Estimates for ideal, clean interfaces

{"formula": "F-43m ZnS (100) covered by Pm-3m RuAl (110)", "xc": "ML-r2SCAN+rVV10", "remark": "this method failed a lab check: work of separation", "work of separation [J/m²]": 2.18}
{"formula": "F-43m GaP (110) covered by Pnma YFeO3 (001)", "xc": "ML-r2SCAN+rVV10", "work of separation [J/m²]": 1.67}
{"formula": "Fm-3m La(100) on I-42d CuAlS2(101)", "xc": "ML-r2SCAN+rVV10", "remark": "this method failed a lab check: work of separation", "work of separation [J/m²]": 1.78}
{"formula": "Pnma PbCl2 (001) covered by Fm-3m ScSe (100)", "xc": "ML-r2SCAN+rVV10", "remark": "this method failed a lab check: work of separation", "work of separation [J/m²]": 0.52}
{"formula": "Fm-3m Ag (110) covered by Fd-3m MgCu2 (100)", "xc": "ML-r2SCAN+rVV10", "work of separation [J/m²]": 2.3}
{"formula": "R-3m KLaS2 (10-11) covered by Pbam Ru5Si3 (010)", "xc": "ML-r2SCAN+rVV10", "remark": "this method failed a lab check: work of separation", "work of separation [J/m²]": 1.18}
{"formula": "P6/mmm LaGa2(10-11) on P-62m SrP(10-10)", "xc": "ML-r2SCAN+rVV10", "remark": "this method failed a lab check: work of separation", "work of separation [J/m²]": 1.43}
{"formula": "Ca (001)/VC (110) (rock salt structure) interface", "xc": "ML-r2SCAN+rVV10", "remark": "this method has passed no lab check, and failed one on pairs that react", "work of separation [J/m²]": 2.94}
{"formula": "Pm-3m AuZn(111) on P63/mmc Ti3Al(10-10)", "xc": "ML-r2SCAN+rVV10", "work of separation [J/m²]": 3.42}
{"formula": "F-43m LiAlSi (110) covered by P-3m1 SrMg2Sb2 (0001)", "xc": "ML-r2SCAN+rVV10", "work of separation [J/m²]": 0.9}
{"formula": "P63/mmc Dy (10-10) covered by Im-3m W (111)", "xc": "ML-r2SCAN+rVV10", "work of separation [J/m²]": 3.65}
{"formula": "Pbcn V2C (110) covered by Pm-3m TiRu (110)", "xc": "ML-r2SCAN+rVV10", "work of separation [J/m²]": 4.55}